Rough figures, taken from calculations and perturbed at random.

Next is the As-Zn pair (As_Ga–Zn_Ga) in zinc-blende GaAs, where approximate DFT-HSE06 puts the binding energy (positive if they attract) (Fermi level at the valence band's top) at 0.6 eV.
For reference, the approximate DFT-HSE06 binding energy (positive if they attract) (O_i(-2) + O_i(-2) → O_i–O_i(-4)) for interstitial O next to interstitial O in β-Ga2O3 (C2/m) (remark: O_i–O_i(-4) may not be converged) is 0.07 eV.
The value we adopt for the approximate r²SCAN+rVV10 work of separation of the Cr(110)/NaTaO₃(120) (orthorhombic perovskite structure) interface (remark: this method failed a lab check: a work of adhesion's change between two substrates) is 1.42 J/m².
In approximate DFT-r2SCAN, the top of the highest hop in which the guest moves associated with the Ge–vacancy pair moving on the Ta sublattice in TaC (Fm3̄m, rock-salt) (remark: The lowest form has the vacancy as far from the guest as the definition allows, so they may repel, and be kept together only by the definition) is about 1.35 eV.
As for PtS₂/MoSi₂N₄ bilayer (remark: this method failed a lab check: barrier for holes), the hole barrier from the lower sheet into the upper with approximate r²SCAN+rVV10 with HSE06 band edges comes out at about 0.9 eV.
